Neural-network predictions for known or invented materials

Q: What does ML-DFT (r2SCAN) give for LaW4N6 [Cmcm]?
A: The interconnect figure of merit ρλ is 42.4 ×10⁻¹⁶ Ω m².

Q: What does ML-DFT (r2SCAN) give for Ba₃LiPd₃PtAu₄ [#38]?
A: The interconnect figure of merit ρλ is 33.6 ×10⁻¹⁶ Ω m².

Task: estimate the ML-DFT (r2SCAN) result for BaRh₃P₂ [#12].
Answer: interconnect figure of merit ρλ 28.0 ×10⁻¹⁶ Ω m²

Task: estimate the ML-DFT (r2SCAN) result for Ca3Au4Sn2Cu2 [P-3m1].
Answer: interconnect figure of merit ρλ 17.9 ×10⁻¹⁶ Ω m²

Task: estimate the ML-DFT (r2SCAN) result for Zn₃Ni₄Pd₂Au₃ [#63].
Answer: interconnect figure of merit ρλ 13.7 ×10⁻¹⁶ Ω m²

Task: estimate the ML-DFT (r2SCAN) result for TiPtCu2Ag [P21/m].
Answer: interconnect figure of merit ρλ 17.6 ×10⁻¹⁶ Ω m²

Task: estimate the ML-DFT (r2SCAN) result for CrRu₆Ga₅ [#71].
Answer: interconnect figure of merit ρλ 12.2 ×10⁻¹⁶ Ω m²

Task: estimate the ML-DFT (r2SCAN) result for Sr₇Zn₁₃ [#164].
Answer: interconnect figure of merit ρλ 24.8 ×10⁻¹⁶ Ω m²

Task: estimate the ML-DFT (r2SCAN) result for Sr₂Al₃V₂Ga [#63].
Answer: interconnect figure of merit ρλ 42.3 ×10⁻¹⁶ Ω m²

Task: estimate the ML-DFT (r2SCAN) result for LaMnAlSn₂ [#119].
Answer: interconnect figure of merit ρλ 64.4 ×10⁻¹⁶ Ω m²

Q: What does ML-r2SCAN+rVV10 give for Ba₂IrBiN [#123]?
A: The interconnect figure of merit ρλ is 20.0 ×10⁻¹⁶ Ω m².

Q: What does ML-r2SCAN+U give for Ca₆PdRu₂O₁₂ [#12]?
A: The interconnect figure of merit ρλ is 92 ×10⁻¹⁶ Ω m².

Task: estimate the ML-DFT (r2SCAN) result for ZnZrSc₂ [#35].
Answer: interconnect figure of merit ρλ 22.5 ×10⁻¹⁶ Ω m²

Task: estimate the ML-DFT (r2SCAN) result for Sr₃Rh₂Ga₄ [#12].
Answer: interconnect figure of merit ρλ 24.2 ×10⁻¹⁶ Ω m²

Q: What does ML-DFT (r2SCAN) give for Y₃Ni₂Sn₄ [#12]?
A: The interconnect figure of merit ρλ is 25.9 ×10⁻¹⁶ Ω m².

Task: estimate the ML-DFT (r2SCAN) result for Zr₆Ti₂In₂Pd [#194].
Answer: interconnect figure of merit ρλ 22.3 ×10⁻¹⁶ Ω m²

Task: estimate the ML-r2SCAN+U result for Ba₂Eu₃Ni₂Mn₂O₁₂ [#139].
Answer: interconnect figure of merit ρλ 73 ×10⁻¹⁶ Ω m²

Q: What does ML-DFT (r2SCAN) give for VPtGe₂ [#87]?
A: The interconnect figure of merit ρλ is 26.5 ×10⁻¹⁶ Ω m².

Q: What does ML-DFT (r2SCAN) give for CaCu4In2Al [R-3m]?
A: The interconnect figure of merit ρλ is 12.4 ×10⁻¹⁶ Ω m².

Q: What does ML-DFT (r2SCAN) give for La₂YCo₂Al₂N₃ [#139]?
A: The interconnect figure of merit ρλ is 31.7 ×10⁻¹⁶ Ω m².

Task: estimate the ML-DFT (r2SCAN) result for Ta4Co2Ru5Rh5 [Pma2].
Answer: interconnect figure of merit ρλ 15.0 ×10⁻¹⁶ Ω m²

Q: What does ML-DFT (r2SCAN) give for Ti12ZnSn3 [Pmmm]?
A: The interconnect figure of merit ρλ is 23.3 ×10⁻¹⁶ Ω m².

Q: What does ML-DFT (r2SCAN) give for Sc8P3Te4As [R-3m]?
A: The interconnect figure of merit ρλ is 22.1 ×10⁻¹⁶ Ω m².

Q: What does ML-DFT (r2SCAN) give for HfCoAu₂ [#59]?
A: The interconnect figure of merit ρλ is 21.7 ×10⁻¹⁶ Ω m².